Predictions of a model fitted to DFT:

With ML-r2SCAN+rVV10, we obtain for B3N3H3Br3 [Pnma] a shear modulus of 8.4 GPa. With ML-DFT-r2SCAN, we obtain for the iridium yttrium silicide Ir₂₄YSi₇ [Im3̄] a shear modulus of 125 GPa.